Rough figures, taken from calculations and perturbed at random.

The approximate HSE06 (VASP, unrelaxed, k points: 2, spin orbit: False) value of the bulk-to-site segregation energy for In_Ge at the a-Ti0.50(Si,Ge)0.50/Si0.5Ge0.5 contact (plane 4, site 3, 2 Ge + 2 Si neighbours, sample 10) is about -0.4 eV.
Modelling the Se impurity occupying Si site 2 in the amorphous Ti0.50Si0.50 contact film on Si (sample 1, neighbouring atoms: 5 Ti and 3 Si) with approximate HSE06 + spin-orbit coupling, one finds that the bulk-to-site segregation energy is -1.66 eV.
System: a-Ti0.50Si0.50/Si (contact sample 26, dopant: As_Si, plane 3, site 4, NN: 4 Si); functional: approximate HSE06 + spin-orbit coupling; bulk-to-site segregation energy: -0.4 eV.
Density functional theory with approximate r2SCAN (Ansatz, on VASP's structure) puts the bulk-to-site segregation energy for arsenic replacing silicon at site 1 (surrounded by 3 Ge and 1 Si) in atomic layer 1 of sample 15 of an amorphous Ti0.50(Si,Ge)0.50 contact on Si0.5Ge0.5 at about -0.95 eV.
Approximate HSE06 + spin-orbit coupling puts the bulk-to-site segregation energy for P for Si in plane 4 (site 1, with 4 Si as neighbours) at a contact of amorphous Ti0.50Si0.50 on Si, sample 14 at about -0.67 eV.
Within approximate r2SCAN (VASP, relaxed), the bulk-to-site segregation energy for Sb for Ge in plane 1 (site 3, with 2 Ti and 3 Ge as neighbours) at a contact of amorphous Ti0.50Ge0.50 on Ge, sample 1 comes to -0.6 eV.
